Estimated by a model fitted to DFT

[surrogate HSE06] InGaZnO4 (space group P2/m), complex of the Y-on-Zn substitution and one Sc atom in place of a host Ga atom at nearest-neighbour separation, an ordered alloy: binding energy (positive if they attract) (Fermi level at the conduction band's bottom) = 0.09 eV
[ML-HSE06] Hf0.5Zr0.5O2 in hafnia's polar orthorhombic form, with Hf and Zr in alternate (001) planes, Ge_Hf substitutional defect and substitutional C on the O site side by side: binding energy with the Fermi level at the host's own trapped hole's level = 1.18 eV
[ML-HSE06] wurtzite ZnO (space group P63mc), Ca on Zn's site next to F on O's site: binding energy for all-neutral constituents = 0.21 eV
[ML-HSE06] zinc-blende GaAs (space group F-43m), nearest-neighbour pair of Sr on the Ga sublattice and a vacant As site: binding energy (positive if they attract) (Sr_Ga(-1) + v_As(+1) → Sr_Ga–v_As(0)) = 1.53 eV
[ML-estimated HSE06] sapphire (Al2O3), Be_Al substitutional defect and the V_Al defect on neighbouring sites: binding energy (Fermi level at the conduction band's bottom) = -1.15 eV
[estimated HSE06] 3C-SiC (space group F-43m), nearest-neighbor pair of a S_C substitution and B in place of one Si atom: binding energy evaluated at the valence band's top = 1.7 eV
[surrogate HSE06 hybrid DFT] quartz (silicon(IV) oxide) (space group P3221), vanadium in an interstitial position neighboring silicon-site boron: E_bind (positive = bound) for (B_{Si}–vanadium_{i})^{•} from B_{Si}′ + vanadium_{i}^{••} = 3.47 eV
[ML-HSE06] α-quartz GeO2 (space group P3121), complex of a single Te atom replacing O and substitutional Ca on the Ge site at nearest-neighbour separation: binding energy (positive if they attract) (Ca_Ge(-1) + Te_O(0) → Ca_Ge–Te_O(-1)) = 2.3 eV
[ML-HSE06] wurtzite GaN, S_N-W_Ga complex: charge-conserving binding energy for S_N(+1) + W_Ga(0) → S_N–W_Ga(+1) = 0.41 eV
[ML-predicted HSE06] monoclinic HfO2 (space group P21/c), extra, interstitial Cu atom paired with an extra, interstitial Li atom: binding energy of the complex formed via Cu_i(+1) + Li_i(+1) → Cu_i–Li_i(+2) = 0.01 eV
[ML-predicted HSE06] anatase TiO2, N_O-Sb_Ti complex: energy gain upon N_O(+5) + Sb_Ti(+1) → N_O–Sb_Ti(+6) = -0.31 eV
[ML-HSE06 hybrid DFT] tetragonal strontium titanate (space group I4/mcm, #140), complex formed by H at an interstitial site and vanadium at an interstitial site: E_b ((Hᵢ–vanadiumᵢ)[4+] from Hᵢ[+] + vanadiumᵢ[3+], > 0 is attractive) = 0.06 eV
[ML-HSE06] β-Ga2O3, Zr-on-Ga substitution next to the Zr_Ga substitutional defect: binding energy (positive if they attract) (Zr_Ga(+1) + Zr_Ga(+1) → Zr_Ga–Zr_Ga(+2)) = -0.31 eV
[ML-HSE06] zinc-blende AlAs, interstitial Co atom as a nearest neighbour of Zr at a site normally held by Al: binding energy (Fermi level at mid-gap) = -0.2 eV
[surrogate HSE06] wurtzite BeO, 1NN complex of an extra Be atom between lattice sites with the N-on-O substitution: binding energy (positive if they attract) (N_O(-1) + Be_i(0) → N_O–Be_i(-1)) = 0.72 eV
[surrogate HSE06] hexagonal La2O3, Cl_O-Zr_La pair: pair binding energy for a Fermi level at mid-gap = 0.45 eV
[ML-HSE06] zinc-blende SiGe, nearest-neighbour configuration of O on the Si sublattice and a single N atom replacing Ge, an ordered alloy: binding energy (positive if they attract) (N_Ge(-1) + O_Si(0) → N_Ge–O_Si(-1)) = 1.77 eV
[ML-estimated HSE06] C (space group Fd-3m), Y-on-C substitution as a nearest neighbour of In substituting for C: complex binding energy for total charge 0 = 5.63 eV
[ML-estimated hybrid DFT (HSE06)] Si, complex of Bi at a substitutional site and vanadium in an interstitial position: binding energy Eb for Fermi level at the conduction band minimum (isolated defects minus complex) = 0.55 eV
[ML-HSE06] cubic Y2O3, first-neighbour pair formed by the Hf-on-Y substitution and the Be_Y substitutional defect: fixed-charge binding energy for Be_Y(-1) + Hf_Y(+1) → Be_Y–Hf_Y(0) = 0.5 eV
[estimated HSE06] monoclinic ZrO2, nearest-neighbor pair of interstitial Li and Ca replacing a Zr atom: energy released by the reaction Ca_Zr(-2) + Li_i(+1) → Ca_Zr–Li_i(-1) = 0.68 eV
[ML-HSE06] In0.5Ga0.5As, with In and Ga in alternate (001) planes (the real alloy is mostly random), Lu_Ga-P_In pair: binding energy (positive if they attract) (between neutral defects) = 0.38 eV
[ML-estimated HSE06] CaF2 (space group Fm-3m), Si substituting for Ca beside a Na atom occupying a Ca site: binding energy (positive if they attract) (Fermi level at mid-gap) = 1.06 eV
[surrogate HSE06] bulk hexagonal BN, Ga on N's site next to S on N's site: stabilization energy of the pair in Ga_N(0) + S_N(+1) → Ga_N–S_N(+1) = 0.46 eV